ML-r²SCAN+rVV10 predicts that amorphous In48Zn34Sn18 oxide (remark: a learned potential made the glass) has a mass per unit volume of 6.51 g/cm³.